Surrogate-model predictions

estimated HSE06 run on 4H-SiC, Bi on Si's site next to P on Si's site finished: defect-pair binding energy for Bi_Si(+1) + P_Si(+1) → Bi_Si–P_Si(+2) = -0.39 eV
ML-estimated HSE06 run on crystalline InGaZnO4, with Ga and Zn ordered in rows, Sc_In-Zr_In complex finished: binding energy (positive if they attract) (Sc_In(0) + Zr_In(+1) → Sc_In–Zr_In(+1)) = 0.13 eV
ML-HSE06 run on hexagonal GaN, nearest-neighbour pair of an interstitial Ni atom and one Zn atom in place of a host Ga atom finished: binding energy (positive if they attract) (Zn_Ga(-1) + Ni_i(0) → Zn_Ga–Ni_i(-1)) = 0.34 eV
ML-HSE06 run on polar orthorhombic HfO2 (Pca21), yttrium in place of one hafnium atom next to interstitial cobalt finished: binding energy (positive if they attract) (between neutral defects) = 4.17 eV
ML-predicted HSE06 run on HfZrO4 (Pc), Ga at a Zr site paired with substitutional La on the Hf sublattice, an ordered alloy finished: charge-conserving binding energy for Ga_Zr(0) + La_Hf(+1) → Ga_Zr–La_Hf(+1) = 1.2 eV
surrogate HSE06 run on α-Al2O3, Mo-on-Al substitution in the first coordination shell of Mg occupying one Al site finished: fixed-charge binding energy (q = +1) = 0.96 eV
ML-predicted HSE06 run on zinc-blende GaSb, W_Ga-V_Sb pair finished: binding energy (positive if they attract) (W_Ga(-1) + v_Sb(-1) → W_Ga–v_Sb(-2)) = 1.07 eV
ML-estimated HSE06 run on zinc-blende GaAs, N_As-W_Ga complex finished: complex binding energy with E_F at the valence band's top = -0.11 eV